{"compound": "amorphous molybdenum-tantalum-nickel (73 at.% Mo, 18 at.% Ta and 9 at.% Ni)", "method": "ML-DFT (r2SCAN)", "remark": "a learned potential made the glass; the modulus is about 15% above a fully relaxed glass's", "Young's modulus [GPa]": 161}
{"compound": "Cs₃Mg₃Mn₂ReN₇", "space_group": "P2₁/c", "method": "ML-r²SCAN, quasi-harmonic to first order", "mean linear thermal expansion at 300 K by r2SCAN [10⁻⁶/K]": 13.5}
{"compound": "BaSiAg₂Te₃O", "space_group": "R3m", "method": "ML-DFT (r2SCAN)", "bulk modulus [GPa]": 36.2}
{"compound": "IrPSi", "space_group": "P1", "method": "ML-DFT (r2SCAN)", "electron effective mass [m_e]": 0.58}